ML estimates for known or invented materials:

With ML-HSE06+SOC, we obtain for the SiGe (43.75% Ge)/AlAsP (6.25% P) heterojunction on Si₀.₀₃₁₂₅Ge₀.₉₆₈₇₅(001) a predicted band gap of AlAs₀.₉₃₇₅P₀.₀₆₂₅ of 1.8 eV.
With ML-r²SCAN, we obtain for Dy2U2FeCo4Ir (R3) an abs. cross section per particle volume (small sphere in water, 700–1350 nm) of 3.5 μm²/μm³.
With ML-r²SCAN, we obtain for monoclinic Sr₂ZnPO₅F (P2₁/c) (calculated at 300 K) a heat-capacity-weighted anharmonic linewidth-to-frequency ratio in percent of 4.6.
Calculations on LiHoP4O12 (C2/c) (at 300 K) with ML-r²SCAN yield a coherences' conductivity κC as a percentage of total lattice thermal conductivity of 12.
Calculations on BeNiP (P63/mmc) with ML-r²SCAN yield an ε2 at 1.25 eV excluding the intraband (Drude) term of 11.
With ML-r2SCAN+rVV10 with HSE06 band edges, we obtain for a FeAl₆(100) contact to barium sulfide (100) (remark: this method failed a lab check) a p-type SBH of 2.6 eV.
Calculations on tetragonal BeRb₃Cl₅ (I4/mcm) with ML-r2SCAN shifted to the HSE06 gap+SOC yield a lowest photon energy with direct absorption coefficient α_dir ≥ 10 μm⁻¹ of 7.5 eV.
Calculations on rhombohedral Ga₄PrLiS₈ (R3m) with ML-r²SCAN yield an energy separation between the two highest valence bands of 0.01 eV.